According to ML-r²SCAN+rVV10, Ga2TlGe (P2_1/m, no. 11) has an E_f of 0.07 eV per atom.

At the ML-r²SCAN+rVV10 level, amorphous Ga40Ti15As6Se39 (remark: a learned potential made the glass) shows a Young's modulus of 56 GPa.